ML estimates for materials that may not exist (not simulated directly):

Q: What does ML-r2SCAN meta-GGA give for ordered Sr0.5Ca0.5CuAg (space group P-3m1, #164)?
A: The modulus of rigidity (G) is 20.4 GPa.

Q: What does ML-r2SCAN+rVV10 give for ReNbS4 (space group Pnma, #62)?
A: The modulus of rigidity (G) is 36.0 GPa.

Q: What does ML-r2SCAN+U give for FeZn4F10 (space group R-3m, #166)?
A: The modulus of rigidity (G) is 37.1 GPa.

Q: What does ML-r2SCAN meta-GGA give for LiCo (space group Fd-3m)?
A: The modulus of rigidity (G) is 37.1 GPa.

Q: What does ML-r2SCAN+rVV10 give for silver niobate (space group R-3c, #167)?
A: The modulus of rigidity (G) is 68 GPa.

Task: estimate the ML-r2SCAN meta-GGA result for Hf3BO (space group Pnma, #62).
Answer: modulus of rigidity (G) 124 GPa

Task: estimate the ML-r2SCAN meta-GGA result for PtIn5S8 (space group F-43m, #216).
Answer: modulus of rigidity (G) 15.6 GPa

Task: estimate the ML-r2SCAN+U result for Co3Mg2O8 (space group P63mc, #186).
Answer: modulus of rigidity (G) 74 GPa

Q: What does ML-r2SCAN meta-GGA give for Sr2PdNiP2 (space group P-6m2)?
A: The modulus of rigidity (G) is 41.7 GPa.

Task: estimate the ML-r2SCAN+U result for Rb2NaFe3O6 (space group R-3m).
Answer: modulus of rigidity (G) 49 GPa

Task: estimate the ML-r2SCAN meta-GGA result for Mg14MnSn (space group P2/m).
Answer: modulus of rigidity (G) 22.8 GPa

Task: estimate the ML-r2SCAN meta-GGA result for NiP4F12 (space group I-43m, #217).
Answer: modulus of rigidity (G) 4.03 GPa

Q: What does ML-r2SCAN meta-GGA give for AuPdF6 (space group P21/c, #14)?
A: The modulus of rigidity (G) is 14.0 GPa.

Task: estimate the ML-r2SCAN meta-GGA result for Sc6SnAs2Te3 (space group P31m).
Answer: modulus of rigidity (G) 45.1 GPa

Task: estimate the ML-r2SCAN+rVV10 result for Ga9In3O17 (space group P63/mmc, #194).
Answer: modulus of rigidity (G) 64 GPa

Q: What does ML-r2SCAN+rVV10 give for SnNaSbBr6 (space group P42nm, #102)?
A: The modulus of rigidity (G) is 5.9 GPa.

Q: What does ML-r2SCAN meta-GGA give for B2Se3 (space group Cm)?
A: The modulus of rigidity (G) is 21.6 GPa.

Task: estimate the ML-r2SCAN meta-GGA result for Sb4FeCo5 (space group P4/mmm, #123).
Answer: modulus of rigidity (G) 53 GPa

Task: estimate the ML-r2SCAN meta-GGA result for Be2SeS (space group Pna21).
Answer: modulus of rigidity (G) 62 GPa

Task: estimate the ML-r2SCAN meta-GGA result for CaCuTiAs3O12 (space group R3c, #161).
Answer: modulus of rigidity (G) 51 GPa

Q: What does ML-r2SCAN meta-GGA give for Co3RuZr4 (space group P4/mmm, #123)?
A: The modulus of rigidity (G) is 72 GPa.

Q: What does ML-r2SCAN meta-GGA give for Zn2PI (space group Pnma)?
A: The modulus of rigidity (G) is 21.3 GPa.

Q: What does ML-r2SCAN+rVV10 give for Pd2AlLi3 (space group Pm-3m, #221)?
A: The modulus of rigidity (G) is 28.6 GPa.

Q: What does ML-r2SCAN meta-GGA give for Ga4Co9Ce (space group I4/mcm, #140)?
A: The modulus of rigidity (G) is 51 GPa.